To the reader: each result here is what a machine-learned model estimates the named functional would give, not a calculation or measurement. Some random noise has been added.

The estimated DFT-HSE06 value of the complex binding energy (positive means attraction) for neutral pair from neutral constituents for the Fe_Ge-Cl_i associate in diamond-cubic germanium (Fd-3m, cubic) is 0.51 eV.
The short answer is that the estimated r2SCAN+rVV10 interfacial work of separation for Ag (111)/CuAl2-structured Ni2B (112) with 8.5e14 nitrogen atoms per square centimetre between film and substrate (remark: this method has passed no lab check, and failed one on pairs that react) is about 1.5 J/m2.
Next is the Co (0001)/HfO2 (001) (tetragonal zirconia type) boundary decorated with 3.9 atoms of fluorine per square nanometre (remark: not checked against measurements), where estimated DFT-r2SCAN puts the relaxed work of separation (impurity left on the energetically preferred surface) at 1.5 J/m2.
The estimated DFT-HSE06 prediction for the E<sub>bind</sub> (neutral defects, isolated defects minus complex) of a Ga–Co defect pair (GaSi–CoSi) in zincblende Si<sub>0.5</sub>Ge<sub>0.5</sub> (F-43m, long-range-ordered alloy) is 0.4 eV.
This section concerns an extra tantalum atom between lattice sites at the boundary between Si (001) and a film of Mo (remark: an idealized interface), whose dopant segregation energy (positive if the dopant prefers the semiconductor interior to every interface site) in estimated DFT-r2SCAN is -2.2 eV.
In estimated DFT-r2SCAN, the energy of segregation (dopant at the optimal interface site minus dopant in the semiconductor) associated with aluminum at a site normally held by Si at the Er5Si3 (Mn5Si3 type)/Si (111) interface (remark: an idealized interface) is -1.17 eV.
For the Rh (111)/ZrO2 (-111) (baddeleyite type) interface with aluminum at a coverage of 0.55 ML (remark: not checked against measurements), we find the estimated DFT-r2SCAN work of separation (relaxed separated slabs minus the joined interface, per unit area, with the impurity on its preferred side) to be about 1.4 J/m2.
Based on estimated DFT-HSE06, the binding energy (positive if they attract) (between neutral defects) for the (Zr_i + Cr_i) complex in corundum (Al2O3) is estimated at 0.28 eV.
Our estimated DFT-r2SCAN estimate of the interface segregation energy (lowest-energy interface site minus semiconductor bulk site) for substitutional tin at the boundary between Ge (001) and a film of Ni2Ge (Co2Si type) (remark: an idealized interface) is about 0.0 eV.
Q: What is the estimated DFT-HSE06 incremental binding energy (separate cluster and interstitial minus the combined complex, all neutral) for α-germanium containing interstitial palladium attached to a vacant site bordered by one C in substitutional positions? A: about 3.4 eV.
When a vacancy whose nearest neighbours include four N in diamond cubic Si (Fd-3m) with an extra lithium atom between lattice sites attached is treated with estimated DFT-HSE06, the attachment energy (one extra neutral interstitial joining a neutral cluster, positive if bound) is 1.6 eV.
As for the (Co<sub>Ge</sub>–Mn<sub>Si</sub>) defect complex in zincblende SiGe (#216, long-range-ordered alloy), the pair binding energy (positive = bound) for neutral defects with estimated DFT-HSE06 comes out at about 1.4 eV.
